Calculated results with some random noise added

* monoclinic HfO2 (P21/c), one W atom in place of a host Hf atom next to the H_i defect: approximate HSE06 binding energy with the Fermi level at mid-gap 0.08 eV
* diamond, P on the C site beside an Al atom occupying a C site: approximate HSE06 binding energy with the Fermi level at the valence band's top -0.93 eV
* β-Si3N4 (P63/m), O interstitial beside an O atom at an interstitial site: approximate HSE06 (remark: O_i–O_i(-4) may not be converged; O_i–O_i can rearrange into a lower defect; the host may rearrange around O_i(-2)) binding energy at E_F = the conduction band's bottom -1.44 eV
* Hf0.5Zr0.5O2 in hafnia's polar orthorhombic form, with Hf and Zr in alternate (001) planes, Ga_Hf substitutional defect immediately neighbouring N on the O sublattice: approximate HSE06 (remark: Ga_Hf–N_O(+6) may not be converged; the host may rearrange around Ga_Hf(+1); the host may rearrange around N_O(+7); N_O(+7) may not be converged) Fermi-level-dependent binding energy at the host's own trapped hole's level 1.51 eV
* cubic Y2O3, oxygen vacancy paired with interstitial hydrogen: approximate HSE06 binding energy of the +3 complex -0.6 eV
* rutile SnO2 (P42/mnm), Sb at a Sn site paired with a Sn vacancy: approximate HSE06 (remark: Sb_Sn–v_Sn can rearrange into a lower defect; v_Sn(-4) may not be converged; v_Sn can rearrange into a lower defect) binding energy for E_F pinned at the conduction band's bottom 2.11 eV
* 2H-MoS2 (P63/mmc), nearest-neighbour configuration of a single Mo vacancy and a single O atom replacing S: approximate HSE06 binding energy (positive if they attract) (O_S(0) + v_Mo(0) → O_S–v_Mo(0)) 0.4 eV
* 4H-SiC, substitutional vanadium on the Si site next to substitutional Cl on the C site: approximate HSE06 E_b for (Cl_C-vanadium_Si)^0 from Cl_C^1+ + vanadium_Si^1- (positive if bound) 1.82 eV